Cs3UNp3S8 in R-3m by ML-r²SCAN+rVV10 -> separation of the two highest valence bands in the VBM spin channel 0.017 eV
Ba12Mn12TlO35 in P3m1 by ML-r²SCAN+U -> separation of the two highest valence bands in the VBM spin channel 0.007 eV